Calculated results with some random noise added

At the approximate hybrid DFT (HSE06) level, Ta on Hf's site in HfZrO4 [Pc] (an ordered alloy) shows an acceptor level (0/−1) above E_v of 5.34 eV. At the approximate hybrid DFT (HSE06) level, Ca on Al's site next to Ca on Al's site in wurtzite AlN [P63mc] shows an E_b for Ca_Al (q = 0) + Ca_Al (q = +1) ⇌ (Ca_Al–Ca_Al) (q = +1) (energy released on pairing) of 0.16 eV. According to approximate hybrid DFT (HSE06), the Sn-N pair (Sn_Ga–Nᵢ) in gallium nitride has an E_b for Sn_Ga (q = +1) + Nᵢ (q = -1) ⇌ (Sn_Ga–Nᵢ) (q = 0) (energy released on pairing) of 0.64 eV. According to approximate hybrid DFT (HSE06), C on O's site next to Y on Hf's site in monoclinic HfO2 [P21/c] has a triple donor level (+3/+2) above E_v of 2.58 eV. At the approximate hybrid DFT (HSE06) level, the Al-vacancy pair (Al_Si–V_C) in 4H-silicon carbide shows a double acceptor level (−1/−2) above E_v of 3.25 eV. According to approximate hybrid DFT (HSE06), the N-Si pair (N_O–Si_Al) in sapphire (alumina) (remark: N_O–Si_Al(+4) may not be converged) has a transition level (+4/+3) above E_v of 0.52 eV. According to approximate hybrid DFT (HSE06), the Al-O pair (Al_Ge–Oᵢ) in germanium has an E_b for neutral pair from neutral constituents (energy released on pairing) of 0.75 eV.